Na (110) in contact with KMgF3 (110) by ML-r²SCAN+rVV10 with HSE06 band edges → n-type Schottky barrier height 2.0 eV
Rh (111) in contact with CaTiO3 (100) by ML-r²SCAN+rVV10 with HSE06 band edges → n-type Schottky barrier height 0.4 eV
Sr(001) on Y2Si2O7(111) (thortveitite structure) by ML-r²SCAN+rVV10 with HSE06 band edges → n-type Schottky barrier height 1.1 eV
Ru(0001) on AlF3(11−20) (rhombohedral trifluoride structure) by ML-r²SCAN+rVV10 with HSE06 band edges → n-type Schottky barrier height 2.3 eV
Pb (111) in contact with Sr-terminated SrZrO3 (101) by ML-r²SCAN+rVV10 with HSE06 band edges → n-type Schottky barrier height 2.2 eV
Au (001) in contact with CaTiO3 (001) by ML-r²SCAN+rVV10 with HSE06 band edges → n-type Schottky barrier height 0.8 eV
Ru(0001) on YF3(111) (β-YF3 structure) by ML-r²SCAN+rVV10 with HSE06 band edges → n-type Schottky barrier height 4.2 eV
RuAl (110) in contact with GaN (11−20) by ML-r²SCAN+rVV10 with HSE06 band edges → n-type Schottky barrier height 1.3 eV
Zn (0001) in contact with YAlO3 (010) by ML-r²SCAN+rVV10 with HSE06 band edges → n-type Schottky barrier height 3.5 eV
Pb(111) on CaTiO3(001) (orthorhombic perovskite structure) by ML-r²SCAN+rVV10 with HSE06 band edges → n-type Schottky barrier height 0.3 eV
Os (0001) in contact with PbF2 (111) by ML-r²SCAN+rVV10 with HSE06 band edges → n-type Schottky barrier height 2.6 eV
Ta(110) on YVO4(100) (zircon structure) by ML-r²SCAN+rVV10 with HSE06 band edges → n-type Schottky barrier height 0.4 eV
Nb (110) in contact with MgGa2O4 (001) by ML-r²SCAN+rVV10 with HSE06 band edges → n-type Schottky barrier height 0.8 eV
Mo (110) in contact with LaInO3 (001) by ML-r²SCAN+rVV10 with HSE06 band edges → n-type Schottky barrier height 0.8 eV
Pt(001) on YAlO3(010) (orthorhombic perovskite structure) by ML-r²SCAN+rVV10 with HSE06 band edges → n-type Schottky barrier height 4.6 eV
Rh (111) in contact with SrF2 (110) by ML-r²SCAN+rVV10 with HSE06 band edges → n-type Schottky barrier height 4.4 eV
NiAl (110) in contact with Y2Si2O7 (111) by ML-r²SCAN+rVV10 with HSE06 band edges → n-type Schottky barrier height 2.3 eV
Na (110) in contact with BaWO4 (101) by ML-r²SCAN+rVV10 with HSE06 band edges → n-type Schottky barrier height 1.0 eV
TiN (001) in contact with LaOBr (001) by ML-r²SCAN+rVV10 with HSE06 band edges → n-type Schottky barrier height 0.5 eV
Pt(111) on LiCl(001) (rock salt structure) by ML-r²SCAN+rVV10 with HSE06 band edges → n-type Schottky barrier height 4.8 eV
Ta (110) in contact with LaInO3 (001) by ML-r²SCAN+rVV10 with HSE06 band edges → n-type Schottky barrier height 0.7 eV
RuAl (110) in contact with LiNbO3 (11−20) by ML-r²SCAN+rVV10 with HSE06 band edges → n-type Schottky barrier height 1.1 eV
Ta (110) in contact with BaWO4 (001) by ML-r²SCAN+rVV10 with HSE06 band edges → n-type Schottky barrier height 1.5 eV
Ti (0001) in contact with SrO-terminated SrTiO3 (001) by ML-r²SCAN+rVV10 with HSE06 band edges → n-type Schottky barrier height 0.0 eV